Estimates for ideal, clean interfaces

Calculations on rhombohedral CaCO₃(0001) covered by zinc-blende AlSb(111)B with ML-predicted r²SCAN+rVV10 yield a work of separation of 0.74 J/m². With ML-predicted r²SCAN+rVV10, we obtain for P-6m2 ZrTe(11-20) on I41md NbP(103) a work of separation of 1.91 J/m². With ML-predicted r²SCAN+rVV10, we obtain for cubic V₃Ge(100) covered by cubic V₃Sb(110) a work of separation of 5.31 J/m². Calculations on trigonal SrZn₂As₂(0001) covered by TaN(10-11) [P-6m2] with ML-predicted r²SCAN+rVV10 (remark: this method failed a lab check: work of separation) yield a work of separation of 2.36 J/m².